Properties predicted by machine learning for known or invented materials:

- Mg2HgZnS4 (space group I-42m), Ti on S's site, in the growth that favours it most: ML-r2SCAN with HSE06 band edges (remark: further charges may be stable) formation energy with Fermi level in mid gap 4.8 eV
- Ni2ZnAl (space group P-421m, #113): ML-DFT-r2SCAN plasma frequency 6.3 eV
- LaFeO3 (space group I4/mmm): ML-PBE0 electronic permittivity 5.3
- β-Al1.25In0.25Ga0.5O3/β-Al1.5Ga0.5O3 on β-Al1.5In0.25Ga0.25O3(010): an ML model of a dielectric-dependent hybrid + spin-orbit coupling (remark: this method failed a lab check) electron barrier from the first layer into the second 0.8 eV
- V2Cd3S5 (space group C2, #5), Cd interstitial: ML-r2SCAN+rVV10 with HSE06 band edges (remark: further charges may be stable) transition level above valence band (+1/0) 1.2 eV
- Ca2CdO3 (space group C2/m, #12): ML-DFT-HSE06 electronic permittivity 3.8
- a-Si0.56S0.44: ML-r2SCAN+D3 (remark: a learned potential made the glass) formation energy -0.4 eV/atom
- Sc5SiS4(100) surface (space group I4/m, #87): ML-DFT-r2SCAN surface energy 0.8 J/m2
- RbK3Ag2Bi2 (space group Pm, #6): ML-r2SCAN+rVV10 predicted band gap 1.2 eV
- BeAl deposited on amorphous HfSiO4: ML-DFT-r2SCAN (remark: a learned potential made the glass; this method failed a lab check) effective work function 3.9 eV
- TiC(100) [Fm-3m] on a Ca4As2O(001) [I4/mmm] substrate, coincidence cell 2: ML-r2SCAN+rVV10 (remark: this method failed a lab check) work of separation 0.9 J/m²
- NaTa0.5Sb0.5O3/KTaO3 heterostructure, strained to SrTiO3 (001): an ML model of a dielectric-dependent hybrid + spin-orbit coupling (remark: this method failed a lab check) electron barrier from the first layer into the second -1.2 eV
- a-SiO2/a-HfO2 interface with Ca–Ag oxide interlayer (cation ratio 75:25): ML-DFT-r2SCAN (remark: a learned potential made the glass; this method failed a lab check; the HfO2 is largely crystalline) threshold shift -1.03 V
- a-SiO2/a-HfO2 interface with Al–Nd oxide interlayer (cation ratio 75:25): ML-DFT-r2SCAN (remark: a learned potential made the glass; this method failed a lab check; the HfO2 is largely crystalline) threshold shift -0.12 V
- WNi4 on Si(001), with segregated Zr: ML-r2SCAN with HSE06 band edges (remark: this method failed a lab check) electron barrier 0.5 eV
- amorphous Si92Mg8 oxynitride with 6% N: ML-DFT-HSE06 (remark: a learned potential made the glass) predicted gap with tail states 5.3 eV
- Mg2TiMn2SiF16 (space group C2/m): ML-r2SCAN+U bulk modulus 70 GPa
- monolayer WSe2 in contact with Au(110): ML-r2SCAN+rVV10 unrelaxed work of separation 0.8 J/m²
- LiVO2 (space group Cmc21), Li and V on each other's sites, charge: 0: ML-DFT-r2SCAN energy to exchange two nearby atoms 1.7 eV
- PSbF6 (space group Fm-3m, #225): ML-DFT-HSE06 electronic permittivity 2.3
- ErAlGeO5 (space group Pbam, #55): ML-DFT-r2SCAN hole mass 4 m_e
- LaMg2N2 (space group P21/m): ML-DFT-r2SCAN plasma frequency 2.8 eV
- Li5V4N8(102) surface (space group P2, #3): ML-DFT-r2SCAN work function 3.8 eV
- amorphous hafnium zirconium magnesium oxynitride (Zr/(Hf+Zr+Mg) = 0.27, Mg/(Hf+Zr+Mg) = 0.14, N/(N+O) = 0.53): ML-r2SCAN+rVV10 (remark: a learned potential made the glass) formation energy -2.5 eV/atom
- CuNiCoFeO4 (space group P2/c, #13): ML-r2SCAN+U and HSE06 static dielectric constant 12
- HgCdI2 (space group R3m, #160): ML-r2SCAN+rVV10 electron effective mass 0.4 m_e
- Zr3TiTl2Te15S3 (space group P21/m, #11): ML-r2SCAN and r2SCAN+rVV10 static dielectric constant 27
- K0.5Ag0.5NbO3/PbTiO3 heterostructure, strained to BaTiO3 (001): an ML model of a dielectric-dependent hybrid + spin-orbit coupling (remark: this method failed a lab check) hole barrier from the first layer into the second -0.7 eV
- caesium hexafluorobismuthate(111) surface (space group Pnma, #62): ML-r2SCAN+U+rVV10 surface energy 0.2 J/m2
- Rb3BiCl6 (space group P21/c, #14): ML-r2SCAN+rVV10 formation energy -1.9 eV/atom
- Ba2Ir (space group I4/m, #87): ML-DFT-r2SCAN formation energy -0.1 eV/atom
- In(101) bonded to KCl(001): ML-r2SCAN+rVV10 with HSE06 band edges electron barrier 2.7 eV